According to ML-hybrid DFT (HSE06), Mg on Cu's site in Cu2InYS4 in I-42m (remark: further charges may be stable) has a trap level Et − Ev (+/0) of 1.90 eV.
At the ML-DFT (r2SCAN) level, the a-SiO2/a-HfO2 heterostructure with a ternary oxide interlayer of 75 cation% Ta and 25 cation% Bi (remark: a learned potential made the glass; this method failed a lab check; the HfO2 is largely crystalline) shows a threshold-voltage change (ΔVTH) of -0.369 V.
According to ML-DFT (r2SCAN), Y4Sc6PtO8 in P-3m1 has an ωp of 2.36 eV.
According to ML-r²SCAN+rVV10 with HSE06 band edges, the ZrSiS/monolayer MoSi2N4 contact (remark: this method failed a lab check) has an n-type Schottky barrier of 1.26 eV.
At the ML-DFT (r2SCAN) level, non-crystalline Co91Y9 (at.%) (remark: a learned potential made the glass) shows an E_form of 0.05 eV/atom.
According to ML-DFT (r2SCAN), a Ti2Ga3/InAlAs2 (001) Schottky junction has a γ_int of 0.67 J/m2.
According to ML-r²SCAN+rVV10, the (11-21) facet of hexagonal sodium strontium bismuth antimonide Na3Sr3Bi2Sb in P-62m, No. 189 has a γ_surf of 0.67 J/m2.
According to ML-DFT (r2SCAN), LaCeCd2As2O2 in P4/nmm has a hole eff. mass of 9.5 mₑ.
At the ML-hybrid DFT (HSE06) level, tetragonal samarium silver telluride SmAgTe2 in P-42_1m, No. 113 (remark: 4f levels left out) shows a predicted band gap Eg of 1.42 eV.
At the ML model of a dielectric-dependent hybrid with spin–orbit coupling level, SrGeO3/BaTi0.25Zr0.75O3, pseudomorphic on GdScO3(001) (remark: this method failed a lab check) shows a band offset VBM(first layer) − VBM(second layer) of 0.34 eV.
At the ML-r²SCAN with HSE06's shift level, Bi2O3–ZnO glass (33.3 mol% Bi2O3, 66.7 mol% ZnO) (remark: a learned potential made the glass; this method failed a lab check) shows a predicted Tauc band gap of 2.96 eV.
According to ML-r²SCAN+rVV10, orthorhombic C2H9N4O4Ir in Ibam, No. 72 has a bulk modulus K of 35.9 GPa.
At the ML-r²SCAN+rVV10 level, P-3m1 Er2O2Se(01-11) on I4/m TlAgO(110) (remark: this method failed a lab check) shows a W_sep of 0.59 J/m2.
According to ML-r²SCAN with HSE06 band edges, Pd incorporated on the Y sublattice in rhombohedral gadolinium yttrium oxide Gd3YO6 in R-3, No. 148 (remark: further charges may be stable) has a trap level Et − Ev (0/−) of 2.78 eV.
At the ML-r²SCAN+rVV10 with HSE06 band edges level, C2/m Gd3BiO3(100) on P3221 SiO2(10-10) (remark: 4f levels left out) shows a band offset VBM(film) − VBM(substrate) of 5.90 eV.
At the ML-DFT (r2SCAN) level, crystalline Al3Au on amorphous Al2O3 (remark: a learned potential made the glass; this method failed a lab check) shows a gate electrode EWF of 3.65 eV.
At the ML-HSE06 with spin–orbit coupling level, Ga0.5Al0.5Sb/InP0.5As0.5, pseudomorphic on Zn0.6875Cd0.3125Te(110) (remark: this method failed a lab check) shows a band offset CBM(second layer) − CBM(first layer) of -1.23 eV.
At the ML-DFT (r2SCAN) level, Se and As on each other's sites in Y4GeAs2Se in P2/m (charge: 0) shows an energy cost of swapping two nearby atoms of 0.24 eV.
At the ML-r²SCAN+U level, NaBi2SbO6 in Pa-3 (at 300 K) shows an isotopically pure lattice thermal conductivity of 1.66 W m⁻¹ K⁻¹.
According to ML-r²SCAN+U on a learned potential's paths, Pt migration by the vacancy mechanism in NiPtO3 in R-3 (charge: 3, path: the easiest) has a migration barrier of 2.77 eV.
At the ML-r²SCAN with HSE06 band edges level, a native Y interstitial in trigonal Y2O2S in P-3m1, No. 164 (remark: further charges may be stable) shows a trap level Et − Ev (0/−) of 4.00 eV.
According to ML-r²SCAN+rVV10, amorphous B41Si32N20H7 at 2.179 g/cm³ (remark: a learned potential made the glass) has a Young's modulus (Y) of 138 GPa.
According to ML-r²SCAN+rVV10, ZnBe2Se3 in Amm2 (temperature: 300) has a lattice contribution to the thermal conductivity at room temperature (directional average, single isotope per element, r2SCAN + BTE) of 24.1 W m⁻¹ K⁻¹.
According to ML-r²SCAN+rVV10, amorphous Si90Cu10 oxynitride with 5% N (remark: a learned potential made the glass) has a Young's modulus (Y) of 73 GPa.